{"compound": "TiIrBN", "space_group": "P4/nmm", "method": "ML-DFT-r2SCAN", "Debye temperature [K]": 566}
{"compound": "ZrTiNb14", "space_group": "Cmmm", "method": "ML-DFT-r2SCAN", "width of hyperbolic range [eV]": 0.000}